Learned estimates of DFT results for materials that may not exist (not simulated directly):

At the ML-r²SCAN+rVV10 level, a-(SiO₂)₀.₇₁₂(CaO)₀.₁₅₈(B₂O₃)₀.₀₇₉(Al₂O₃)₀.₀₅₁ (remark: a learned potential made the glass) shows a formation energy of -2.99 eV per atom. According to ML-r²SCAN+rVV10, the (111) surface of V (space group Pm-3n) has a surface energy of 3.12 J/m2. At the ML-DFT-r2SCAN level, a Co3 Sn1 Ta12(110) slab (space group No. 202) shows a surface energy of 2.70 J/m2. At the ML-DFT-r2SCAN level, Se3 Te1 Y4 (space group No. 139) shows an electron-phonon resistivity at 300 K of 45.9 micro-ohm cm. According to ML-DFT-r2SCAN, Ag5 Ca1 (space group No. 191) has an average linear thermal expansion coefficient at 300 K of 19.3 10⁻⁶/K. At the ML-r²SCAN+rVV10 with HSE06 band edges level, P4/mmm PdHg(101) on Fm-3m RbH(100) (remark: this method failed a lab check) shows a Schottky barrier Φn of 1.27 eV. At the ML-r²SCAN+rVV10 level, Ni(100)/HfS₂ monolayer shows an unrelaxed W_sep of 1.76 J/m2. At the ML-r²SCAN+U level, Ni3CoO6 (space group Pc) (remark: without LO-TO splitting) shows a highest-frequency Γ mode without LO–TO splitting of 663 cm-1. At the ML-DFT-r2SCAN level, a B5 Co15 Mn1 Pr3(100) slab (space group No. 25) shows a surface energy of 2.09 J/m2. At the ML-r²SCAN+rVV10 level, a-(HfO₂)₀.₇₄₆(SiO₂)₀.₁₇₃(La₂O₃)₀.₀₈₁ (remark: a learned potential made the glass) shows a formation energy of -3.62 eV per atom. According to ML-r²SCAN+rVV10 with HSE06 band edges, Be(0001)/ilmenite-structured MgTiO₃(101̄4) has a Schottky barrier Φn of 1.05 eV. According to ML-DFT-r2SCAN, a neutral vanadium monovacancy (v_V) in Ge1 V1 Y1 (space group No. 40) (V-rich) has a formation energy E_f of 1.41 eV.